Crystal  Space group  Method  Remark  Result
Rb<sub>2</sub>Mg<sub>2</sub>TeO<sub>6</sub>  No. 12  ML-DFT-r2SCAN  -  high-frequency relative permittivity 2.88
niobium-tin/silicon(100) interface  -  ML-r2SCAN with HSE06 band edges  this method failed a lab check  Schottky barrier to the conduction band 0.34 eV
amorphous Ta42In33Al25 oxide  -  ML-DFT-r2SCAN  a learned potential made the glass  static relative permittivity ε<sub>r</sub> 15.2
dimolybdenum nitride (001)/Ba<sub>5</sub>Sb<sub>4</sub>(001) interface  -  ML-r2SCAN+rVV10  this method failed a lab check  work of separation per unit area 1.20 J/m²
3C-SiC–a-B<sub>0.7</sub>In<sub>0.3</sub>O<sub>1.5</sub> interface  -  ML-r2SCAN with hybrid band edges  a learned potential made the glass; this method failed a lab check  conduction band offset (insulator relative to the semiconductor) 1.13 eV
junction between β-(In<sub>0.125</sub>Ga<sub>0.875</sub>)<sub>2</sub>O<sub>3</sub> and β-Al<sub>0.25</sub>In<sub>0.25</sub>Ga<sub>1.5</sub>O<sub>3</sub> (substrate: β-Al<sub>1.25</sub>Ga<sub>0.75</sub>O<sub>3</sub>(−201))  -  an ML model of a dielectric-dependent hybrid + SOC  this method failed a lab check  conduction band offset (second layer relative to the first layer) 0.17 eV
SbO<sub>2</sub>  No. 164  ML-DFT-HSE06  -  high-frequency relative permittivity 4.28
RuRhSb<sub>2</sub>  No. 146  ML-DFT-r2SCAN  -  average linear thermal expansion coefficient at 300 K 7.9 ppm/K